# ML estimates for real and hypothetical materials (not simulated directly)

ML-r²SCAN run on La2PdRhSn4 (Amm2) finished: DOS at EF = 0.44 per eV per atom
ML-r2SCAN+rVV10 run on monoclinic Al₃SbSe₃ (Cm, #8) finished: θ_Debye = 268 K
ML-r²SCAN run on trigonal Ba₆La₂YSn₂₇ (P3, #143) finished: solar absorptance of an opaque sample = 35 %
ML-r2SCAN+rVV10 run on orthorhombic Sc₂TeSBr₂ (Pmm2, #25) finished: predicted lowest direct bandgap = 1.1 eV
ML-r2SCAN+U+rVV10 run on trigonal Mn₂CoBr₆ (P-31m, #162) finished: ab-plane hole mass = 2.6 m₀
ML-r²SCAN run on trigonal Mg₆Ti₈In₂Ir₅ (P-3, #147) finished: ρλ along the most favorable axis = 26 ×10⁻¹⁶ Ω m²
ML-r2SCAN+rVV10 shifted to the HSE06 gap run on tetragonal Hg₃CdTe₄ (I-42m, #121) finished: optical birefringence (λ → ∞) = 0.009
ML-r²SCAN run on monoclinic Sc₆C₂NSe₃ (C2/m, #12) finished: Im ε_inter at ħω = 3 eV = 7.2
ML-r2SCAN shifted to the HSE06 gap run on tetragonal AcScO₃ (I4/mcm, #140) finished: optical birefringence at 589 nm = 0.03
ML-r2SCAN shifted to the HSE06 gap run on tetragonal MgCrAg₂Bi₁₃O₂₆ (I-4, #82) finished: real part of the refractive index at 589 nm with the electric field perpendicular to c = 2.4
ML-r²SCAN run on cubic Ir₂C₃ (I-43d, #220) finished: cohesive energy (E_coh) = 6.8 eV/atom
ML-r2SCAN+rVV10 run on triclinic SrNa₂SiSe₃S (P1, #1) finished: ΔE to next CB = 0.8 eV
ML-r²SCAN run on HfPd6Ge4 (P-6m2) finished: reflectivity (650 nm) = 52 %
ML-r2SCAN+U run on CrP3S9 (Pmm2) finished: magnetization M = 0.01 μB/atom
ML-r²SCAN run on tetragonal Li₆CrHfO₈ (I4₁/amd, #141) finished: F_vib including zero-point energy at 200 K = 64 meV/atom
ML-r2SCAN+rVV10 shifted to the HSE06 gap run on monoclinic Cs₂KYI₆ (P2₁/c, #14) finished: optical birefringence (λ → ∞) = 0.005
ML-r2SCAN+U run on LaScMn2O6 (Pmc21) finished: ΔE to next VB (same spin) = 0.25 eV
ML-r2SCAN+rVV10 with HSE06 band edges run on orthorhombic Sb₄Se₃S₃ (Pmc2₁, #26), Ni atom occupying a Sb lattice site (Ni_Sb), at the allowed chemical potentials that minimize its formation energy (remark: further charges may be stable) finished: formation energy at the VBM for charge state 0 = 1.4 eV
ML-r²SCAN run on Y2Tm6V3InO21 (P-4m2) (remark: 4f levels left out) finished: predicted volume deformation potential of the minimum direct band gap = 0.3 eV
ML-HSE run on tetragonal CsTlCeBr₆ (P4₂nm, #102) finished: predicted smallest same-k valence-to-conduction gap with SOC = 1.8 eV
ML-r2SCAN+rVV10 run on R-3m RbErO2(0001) on P21/c BaO2H2(001), fit 2 finished: interfacial dipole = -0.7 eV
ML-DD-RSH-CAM run on orthorhombic beryllium fluoride (BeF₂) (Ibam, #72), vacant F site (Va_F) (remark: further charges may be stable) finished: (+/0) CTL below the CBM = 4.3 eV
ML-r2SCAN+rVV10 run on triclinic Mn₂InSnIr (P-1, #2) finished: mean atomic volume = 18 Å³ per atom
ML-r2SCAN+rVV10 run on ScON5H2 (P21/c) finished: mean atomic volume = 10.0 Å³ per atom